Approximate values from a learned model for possibly hypothetical materials (not calculations)

* a-Te–Bi–Al–Ga–O (17.5 at.% Te, 10.9 at.% Bi, 4.7 at.% Al, 3.3 at.% Ga and 63.5 at.% O): ML-r2SCAN with HSE06's shift (remark: a learned potential made the glass; this method failed a lab check) estimated Tauc gap energy E$_T$ 3.7 eV
* a-AsTeSe (atomic ratio As:Te:Se = 10:22:68): ML-r2SCAN with HSE06's shift (remark: a learned potential made the glass; this method failed a lab check) estimated Tauc gap energy E$_T$ 1.0 eV
* amorphous Y89Al7Sc4 oxide: ML-r2SCAN with HSE06's shift (remark: a learned potential made the glass; this method failed a lab check) estimated Tauc gap energy E$_T$ 5.3 eV
* amorphous Sn34In29Mg23W14 oxide: ML-r2SCAN with HSE06's shift (remark: a learned potential made the glass; this method failed a lab check) estimated Tauc gap energy E$_T$ 3.4 eV
* amorphous Si53Nb24Fe23 oxide: ML-r2SCAN with HSE06's shift (remark: a learned potential made the glass; this method failed a lab check) estimated Tauc gap energy E$_T$ 4.6 eV
* amorphous Ta86Si14 oxide: ML-r2SCAN with HSE06's shift (remark: a learned potential made the glass; this method failed a lab check) estimated Tauc gap energy E$_T$ 4.8 eV
* a-Si–P–Ca–O (19.7 at.% Si, 7.6 at.% P, 7.2 at.% Ca and 65.5 at.% O): ML-r2SCAN with HSE06's shift (remark: a learned potential made the glass; this method failed a lab check) estimated Tauc gap energy E$_T$ 7.2 eV
* amorphous Zr9Te91: ML-r2SCAN with HSE06's shift (remark: a learned potential made the glass; this method failed a lab check) estimated Tauc gap energy E$_T$ 0.6 eV